# Learned estimates of DFT results for possibly hypothetical materials (not simulated directly)

Compound & Symmetry & System & Method & Result \\
\hline
Cu2MgSnTe4(001) & #121 & - & an ML model of the study of adsorption in HSE06+D4 (starting from r2SCAN's structures) & E_ads of OH (HSE06+D4) 1.02 eV \\
Sr2MnO3(210) & #62 & - & ML-RPBE & Ead of H using RPBE 0.09 eV \\
RuPtZn6(111) & #225 & - & ML-RPBE & Ead of H using RPBE -0.42 eV \\
FeB (iron monoboride) & #63 & (110) face & ML-r2SCAN & r2SCAN-calculated fluorine adsorption energy ΔE_F -0.94 eV \\
K3AuSi4(012) & #59 & - & ML-RPBE & Ead of H using RPBE 0.50 eV \\
SrHfSnS5(012) & #4 & - & ML-RPBE & Ead of N using RPBE 1.40 eV \\
Rb2K2RuO4 & C2/m & (100) surface & an ML model of the study of adsorption in HSE06+D4 (starting from r2SCAN's structures) & E_ads of OH (HSE06+D4) -0.26 eV \\
Sr5NiPd3Zn(111) & #36 & - & ML-r2SCAN & r²SCAN adsorption energy of COOH -2.36 eV \\
YSc3Rh2(010) & #26 & - & ML-RPBE & Ead of S using RPBE -3.22 eV \\
Ga3Zn & R-3m & (0001) surface & an ML model of the study of adsorption in HSE06 (starting from r2SCAN's structures) & adsorption energy E_ads of CO calculated with the HSE06 hybrid functional -0.08 eV \\
LaFe2Ni2B & P4/mmm & (001) surface & ML-RPBE & Ead of H using RPBE -0.53 eV \\
Cu2CSe3(140) & #74 & - & an ML model of the study of adsorption in HSE06+D4 (starting from r2SCAN's structures) & E_ads of OH (HSE06+D4) 0.60 eV \\
MgSb2(010) & #12 & - & an ML model of the study of adsorption in HSE06+D4 (starting from r2SCAN's structures) & E_ads of CO (HSE06+D4) -0.39 eV \\
Pr2V2Co15 & R-3m & (10-11) surface & ML-r2SCAN & r2SCAN-calculated oxygen adsorption energy ΔE_O -1.87 eV \\
ScRu5(10-10) & #189 & - & ML-RPBE & Ead of O using RPBE -1.37 eV \\
Ca3Ag4In(211) & #123 & - & an ML model of the study of adsorption in HSE06+D4 (starting from r2SCAN's structures) & E_ads of CO (HSE06+D4) -1.00 eV \\
Co2MnBi(110) & #225 & - & ML-r2SCAN & r2SCAN-calculated fluorine adsorption energy ΔE_F -0.99 eV \\
BiCr4Se8(0001) & #166 & - & ML-RPBE & Ead of N using RPBE 1.49 eV \\
MgRuGe(201) & #62 & - & ML-r2SCAN & r²SCAN adsorption energy of CO -2.35 eV \\
inverse spinel magnesium ferrite(110) & #74 & - & ML-RPBE & *CH3 adsorption energy ΔE from RPBE 0.12 eV \\
Sn2ZrO6(101) & #123 & - & ML-RPBE & Ead of O using RPBE 2.91 eV \\
Mg4IrPd3 & P4/mmm & (112) surface & ML-RPBE & Ead of C using RPBE 2.28 eV \\
Sc3RuC3(112) & #63 & - & ML-RPBE & Ead of O using RPBE -2.08 eV \\
Tb5SnTe5(31-2) & #12 & - & ML-r2SCAN & r²SCAN adsorption energy of NH3 -1.01 eV \\
Pd5Te8(111) & #216 & - & ML-RPBE & Ead of O using RPBE 1.71 eV \\
OsRh2Pt(001) & #139 & - & ML-RPBE & *NH2 adsorption energy ΔE from RPBE 0.04 eV \\
Mg2NiAl6(001) & #55 & - & an ML model of the study of adsorption in HSE06+D4 (starting from r2SCAN+rVV10's structures) & S* adsorption energy ΔE_ads (hybrid DFT, HSE06+D4) -2.11 eV \\
Pt3Ag3Ga & P-6m2 & (10-12) surface & ML-RPBE & Ead of O using RPBE 1.23 eV \\
VNb2C2(10-1) & #15 & - & ML-RPBE & Ead of O using RPBE -2.19 eV \\
Hf2Cu2Ga(010) & #71 & - & ML-r2SCAN & r²SCAN adsorption energy of CO -2.71 eV \\
Mg4InBi(104) & #123 & - & ML-r2SCAN & r2SCAN-calculated oxygen adsorption energy ΔE_O -1.44 eV \\
Ru3Ir2Zn4SiB(0001) & #156 & - & an ML model of the study of adsorption in HSE06+D4 (starting from r2SCAN's structures) & H* adsorption energy ΔE_ads (hybrid DFT, HSE06+D4) -0.77 eV \\